Estimates, from a fitted model

Columns: ML-estimated characteristic Debye temperature [K]; ML-estimated bulk modulus B [GPa]; ML-estimated atomic volume [Å³ per atom]; ML-estimated hardness [gigapascals]
Yb4NiSn | 180 42.9 27.6 2.06
Mg4Au7As6 | 190 85 19.04 2.62
Nb3WS6 | 400 123 17.48 6.7
TaLiS2 | 370 94 15.42 5.1
Cs5Pb2O6 | 160 32.4 24.6 1.56
K2Co3As3 | 250 45.7 20.6 3.73
Co13Si | 450 187 11.15 3.86
Ni10GeAs6 | 330 154 13.05 5.1
La2Ge5Se3 (space group P4/mnc) | 260 64 23.7 3.16
Eu3In2 | 160 27.5 34.5 1.14
H15Rh17 (space group Pm-3m) | 410 226 8.27 4.32
Er3I5O | 140 27.6 32.1 2.01
PtGa5 | 290 95 17.16 3.87
Zr1.8Sn2.2 | 300 105 22.3 5.01
Mn2.66Rh3Co2B2 | 380 201 11.38 6.5
SmAl2GeC | 420 106 17.18 7.0
CsCuAs2 | 190 26.5 28.9 2.21
AuGeV | 260 128 15.82 3.57
W5SnIn2 (space group I4/mcm) | 270 189 17.53 7.0
Sc1.11Si2.89O | 540 112 15.58 8.9
YbPt2As (space group Fm-3m) | 190 158 17.49 3.79
ErCuB | 330 116 14.85 8.4
MoNiTe5 | 180 39.9 25.6 2.16
YNi1.2Au2.8B | 240 146 15.47 5.2